Surrogate-model predictions for known or invented materials (not calculations):

| crystal | symmetry | system | method | remark | valence band maximum below the vacuum level [eV] |
|---|---|---|---|---|---|
| CaGePb2S5 (010) surface | C2/c | from the bulk band edges | ML-r²SCAN | - | 5.66 |
| Ca3Fe2O6 (100) surface | I4/mmm | from the bulk band edges | ML-HSE06 | - | 4.98 |
| C14H34B18CoOS4 (101) surface | P1 | from the bulk band edges | ML-r²SCAN | - | 5.19 |
| CuZn2InS4 (0001) surface | P-3m1 | from the bulk band edges | ML-HSE06 | - | 5.30 |
| RhSbSe (100) surface | Pca2_1 | from the bulk band edges | ML-r²SCAN | - | 5.30 |
| K4Dy3BiS8 (11-20) surface | R-3m | from the bulk band edges | ML-r²SCAN | 4f levels left out | 4.86 |
| LiCa3Y2CuSe7 (10-1) surface | P1 | from the bulk band edges | ML-r²SCAN+rVV10 | - | 4.64 |
| CsYCr2O8 (10-12) surface | P-3m1 | from the bulk band edges | ML-r²SCAN | - | 7.76 |